Machine-learning estimates for materials that may not exist:

formula; space group; system; theory; remark; transition level above valence band (+1/0) [eV]
Si4Ge2Se3S6; P1; promethium replacing germanium; ML-r2SCAN+rVV10 with HSE06 band edges; "further charges may be stable; 4f levels left out"; 1.96
CaZr2TeO8; Cmmm; N on O's site; ML-r2SCAN with HSE06 band edges; further charges may be stable; 1.08